These calculated values have been blurred a little, so none is exact

monoclinic Ga2O3, complex formed by O-site F and Ga-site Ge by approximate HSE → trap level Et − Ev (2+/0) 3.57 eV
bixbyite In2O3 (space group Ia-3, no. 206), complex formed by a vacant O site and a vacant O site by approximate HSE → trap level Et − Ev (4+/2+) 1.62 eV
α-quartz SiO2 (space group P3221), P on Si's site next to interstitial O by approximate HSE (remark: the host may rearrange around P_Si–O_i(-3); P_Si–O_i(-3) may not be converged; at or just beyond a band edge in HSE06) → trap level Et − Ev (1−/3−) 7.81 eV
h-BN, complex formed by B-site C and a vacant N site by approximate HSE (remark: C_B–v_N can rearrange into a lower defect) → trap level Et − Ev (1+/0) 2.59 eV
wurtzite GaN (space group P63mc), S on N's site next to a vacancy of N by approximate HSE → trap level Et − Ev (1+/0) 2.4 eV
diamond cubic Si (space group Fd-3m), In on Si's site next to a vacancy of Si by approximate HSE → trap level Et − Ev (0/1−) 0.43 eV
m-ZrO2, complex formed by Zr-site Ta and a vacant O site by approximate HSE → trap level Et − Ev (1+/0) 4.45 eV
MgO (space group Fm-3m), N on O's site next to Ti on Mg's site by approximate HSE → trap level Et − Ev (1+/0) 3.95 eV
monoclinic HfO2 (space group P21/c, no. 14), complex formed by Hf-site In and a vacant O site by approximate HSE → trap level Et − Ev (2+/1+) -0.12 eV
ZrHfO4 (space group Pc, no. 7), complex formed by Zr-site La and Zr-site Y, ordered alloy phase by approximate HSE (remark: the host may rearrange around La_Zr–Y_Zr(+1)) → trap level Et − Ev (1+/0) 0.63 eV
4H-SiC (space group P63mc), Sc on Si's site next to Si on C's site by approximate HSE → trap level Et − Ev (3+/1+) 1.65 eV
C-type Sc2O3, complex formed by Sc-site Al and Sc-site Zr by approximate HSE → trap level Et − Ev (0/1−) 5.12 eV